ML-r2SCAN+rVV10 with HSE06 band edges gives Fddd TiSi2(010) on I-42d AgInSe2(110) (remark: this method failed a lab check) a φBp of 1.1 eV. ML-r2SCAN+rVV10 with HSE06 band edges gives a Fe3C(011)/Ca3WO6(010) stack (remark: this method failed a lab check) a φBp of 3.8 eV. ML-r2SCAN+rVV10 with HSE06 band edges predicts that Pa-3 CuS2(100) on P4/mbm KAlF4(001) (remark: this method failed a lab check) has a φBp of 2.9 eV. ML-r2SCAN+rVV10 with HSE06 band edges gives Fm-3m Au(110) on Fm-3m BaO(100) (remark: this method failed a lab check) a φBp of 1.7 eV. ML-r2SCAN+rVV10 with HSE06 band edges predicts that P63/mmc Os(0001) on R-3 CaSnO3(0001) (remark: this method failed a lab check) has a φBp of 3.5 eV. ML-r2SCAN+rVV10 with HSE06 band edges gives a ZrSiSe(001)/ZnV2O6(201) stack (remark: this method failed a lab check) a φBp of 3.2 eV. ML-r2SCAN+rVV10 with HSE06 band edges gives an Al(111)/FeAs2(101) stack (remark: this method failed a lab check) a φBp of 0.6 eV. ML-r2SCAN+rVV10 with HSE06 band edges predicts that a CoPt(001)/cubic GaN(110) stack (remark: this method failed a lab check) has a φBp of 2.0 eV. ML-r2SCAN+rVV10 with HSE06 band edges predicts that a Nb2AlC(0001)/Sr3GeO(100) stack (remark: this method failed a lab check) has a φBp of -0.1 eV. ML-r2SCAN+rVV10 with HSE06 band edges gives Fm-3m NbN(100) on Cc Cu2SiS3(010) (remark: this method failed a lab check) a φBp of 1.1 eV. ML-r2SCAN+rVV10 with HSE06 band edges predicts that a TbHg(110)/tetragonal GeO2(110) stack, coincidence cell 2 (remark: this method failed a lab check; 4f levels left out) has a φBp of 3.7 eV. ML-r2SCAN+rVV10 with HSE06 band edges predicts that a Nb3Ge(100)/GdVO4(100) stack (remark: this method failed a lab check; 4f levels left out) has a φBp of 4.0 eV. ML-r2SCAN+rVV10 with HSE06 band edges gives P6/mmm YB2(11-20) on R-3m GeSb2Te4(0001) (remark: this method failed a lab check) a φBp of 0.2 eV. ML-r2SCAN+rVV10 with HSE06 band edges gives a W5Si3(101)/rhombohedral Al2O3(0001) stack (remark: this method failed a lab check) a φBp of 3.9 eV. ML-r2SCAN+rVV10 with HSE06 band edges gives a Pt(111)/IrF3(10-11) stack (remark: this method failed a lab check) a φBp of 0.9 eV. ML-r2SCAN+rVV10 with HSE06 band edges predicts that Fm-3m HoAs(100) on F-43m InP(110) (remark: this method failed a lab check; 4f levels left out) has a φBp of 0.9 eV.